Estimates, from a fitted model

# ML-estimated bulk modulus B [GPa]; ML-estimated atomic volume [Å³]; ML-estimated highest optical phonon frequency [meV]; ML-estimated melting point [K]; ML-estimated Debye temperature [K]
NaP₂ is 27.1 22.2 63 814 324
HfZnGdTi is 73 21.3 25 1420 240
Ba₂Au₂IBr₂ is 30.0 32.4 19 1042 138
GeTa2O6 is 142 12.34 110 1680 401
In₁.₈₄Ca₀.₁₆O₃ is 173 12.72 84 1969 422
KEu(FeSb)₄ is 42.3 23.0 34 1271 214
RuNO is 252 9.86 110 1426 575
NdAl9Fe2 is 99 16.51 50 1446 472
Sn₃Nb₂ is 110 21.4 32 1502 271
Ti(WO4)2 is 79 16.56 130 1591 336
Gd2.25Y0.75ScO6 is 156 13.72 82 2482 456
GePd3 is 176 14.40 29 1407 297
KEuFe₄P₄ is 65 16.96 53 1479 358
Na₂Sr(CS₃)₂ is 21.2 22.6 130 762 235
Ca14FeH24F7 is 51 12.28 160 1179 522
B4C9 is 144 9.04 210 1893 898
KCd₂Cl₅ is 18.6 26.5 33 763 176
ErScO3 is 177 12.17 82 2398 512
Mn₂Si₂Ag₂O₇ is 110 12.28 120 1332 392
tetragonal YFe₂P₀.₀₅Ge₁.₉₅ [I4/mmm] is 107 16.43 39 1602 359
V4Ag3S8 is 82 17.12 49 1347 274
O0.99S0.01 is 4.94 14.30 220 177 195
V₀.₉₇Sb₁.₈₈As₀.₁₂ is 92 20.1 34 1279 283
Fe₂Ga₄O₉ is 201 10.36 93 1741 589